Machine-learned estimates follow: all values approximate what the named method would give, and none is a calculation or measurement. Some random noise has been added.

If you need the work of separation (relaxed separated slabs minus the joined interface, per unit area, with the impurity on its preferred side) for Rh(111) on δ-MoN-type MoN(10-11) with 8.5 atoms of titanium per square nanometre trapped beneath the film (remark: not checked against measurements), estimated r²SCAN gives about 3.87 J/m^2.
The estimated r²SCAN data give the best-site segregation energy for the PdGa5 (relaxed from COD 1522867)/Si(110) interface with the O_i defect (remark: an idealized interface) as -0.6 eV.
Q: What is the estimated HSE binding energy for neutral defects (> 0 is attractive) for In on Zn's site next to interstitial Cu in ZnTe (F-43m)? A: 0.5 eV.
The interfacial segregation energy for an interface between Pt and Si(110) containing interstitial vanadium (remark: an idealized interface), according to estimated r²SCAN, is about -1.56 eV.
In the estimated r2SCAN+rVV10 description of an overlayer of NiAl(110) on TaN(110) (rock salt type) with 7.3e14 atoms/cm² of titanium at the buried interface (remark: this method has passed no lab check, and failed one on pairs that react), the work of separation is about 3.92 J/m^2.
Q: What is the estimated HSE binding energy of the complex for neutral defects (energy released on pairing) for the complex formed by a carbon atom occupying an oxygen lattice site and a zinc atom occupying a strontium lattice site in tetragonal SrTiO3? A: 1.0 eV.
The estimated r²SCAN prediction for the bulk-to-interface transfer energy (dopant energy at the best interface site minus that in the semiconductor) of an interstitial nitrogen atom placed at the Cd (hcp)-on-Si(100) interface (remark: an idealized interface) is -0.9 eV.
The value we adopt for the estimated HSE binding energy (positive if they attract) (between neutral defects) of interstitial N next to interstitial Zn in CuAu-I ordered InGaAs2 (P-4m2, an ordered alloy) is 2.2 eV.
Method: estimated r2SCAN+rVV10; property: interfacial work of separation (both surfaces relaxed, impurity retained by the one that binds it more strongly); structure: Pb(001)/C40-type TaSi2(11-21) with hydrogen at 0.60 monolayer coverage between film and substrate (remark: this method has passed no lab check, and failed one on pairs that react); value: 1.0 J/m^2.
What does estimated HSE give for the binding energy (positive if they attract) (between neutral defects) of an interstitial gold atom neighboring a sulfur-for-oxygen substitution (Au_i–S_O) in rutile SnO2? 0.5 eV.
As for chromium at an interstitial site at an interface site in the NbNi3/Ge(111) stack (remark: an idealized interface), the segregation energy (dopant energy at the best interface site minus that inside the semiconductor) with estimated r²SCAN comes out at -2.15 eV.
For a system consisting of an As atom occupying an O lattice site next to a P atom occupying a Si lattice site (As<sub>O</sub>–P<sub>Si</sub>) in HfSiO<sub>4</sub> (I4<sub>1</sub>/amd), the estimated HSE E<sub>b</sub> (neutral defects, > 0 is attractive) is 4.19 eV.
System: arsenic occupying one Si site at the interface between TaAl3 and Si(100) (remark: an idealized interface); functional: estimated r²SCAN; interface segregation energy: -0.4 eV.
The total association energy (energy released when the vacancy and all dopants come together, all species neutral) obtained with estimated HSE for a cluster of two In and one Ga substituted next to a vacancy in diamond-cubic Ge (Fd-3m) is 2.7 eV.
At the estimated r2SCAN+rVV10 level, the relaxed interfacial work of separation for a layer of Pd(111) on a substrate of rutile-type RuO2(110) with an amount of fluorine equivalent to 0.92 ML sandwiched between them (remark: this method has passed no lab check, and failed one on pairs that react) is 1.5 J/m^2.
Estimated r²SCAN interfacial work of separation (both surfaces relaxed, impurity retained by the one that binds it more strongly) for Al3Sc(111) on anti-CdI2-type Ta2C(01-11) with 12.0 nitrogen atoms per square nanometre trapped beneath the film (remark: not checked against measurements): 1.9 J/m^2.
Going by estimated r²SCAN, the relaxed work of separation (cost per unit area of detaching the film, with the impurity on the more favourable face) for the Ni(111)-on-wurtzite-type AlN(10-10) interface carrying 4.1 oxygen atoms per square nanometre (remark: not checked against measurements) should be 1.60 J/m^2.
With the estimated HSE functional, the binding energy (positive if they attract) (between neutral defects) for the carbon-tantalum pair (Cᵢ–Taᵢ) in diamond-cubic Ge (Fd-3m) works out to 1.9 eV.
